All values below are estimates from a machine-learned model of what the named method would give, not calculations or measurements. Some random noise has been added.

What does ML-estimated r2SCAN give for the interfacial segregation energy (energy at the preferred interface site, taking the semiconductor interior as zero) of the S interstitial at the Si(110) face beneath a layer of Zr5Ge3 (remark: an idealized interface)? about -1.8 eV.
Applied to the Ti(0001)-on-YF3(001) (β-YF3 structure) interface carrying 8.0 atoms of O per square nanometre (remark: this method failed a lab check: a work of adhesion's change between two substrates), ML-estimated r2SCAN+rVV10 gives the relaxed work of adhesion as about 1.2 J/m2.
What does ML-estimated HSE06 give for the incremental interstitial binding energy of a vacant site bordered by one C in substitutional positions in Si (Fd-3m) after capturing the Mo_i defect (remark: all defects neutral)? 3.82 eV.
Applied to Sb(0001) on MnP-type NiSi(111) with 7.0e14 atoms/cm² of Cl trapped beneath the film (remark: not checked against measurements), ML-estimated r2SCAN gives the interfacial work of separation (both surfaces relaxed, impurity retained by the one that binds it more strongly) as about 0.10 J/m2.
System: a complex of Mo occupying one Ti site and As at a site normally held by O at nearest-neighbour separation in TiO2 (P42/mnm); functional: ML-estimated HSE06; pairing energy (isolated neutral defects minus neutral pair, positive if bound): about -0.17 eV.
Within the ML-estimated r2SCAN approximation, the separation energy per unit area (after relaxation, impurity kept on the side that minimizes the energy) for Pt(111) on LiCl(110) (rock salt structure) with F at an areal density of 6.9 nm^-2 where the two meet (remark: not checked against measurements) takes the value 0.9 J/m2.
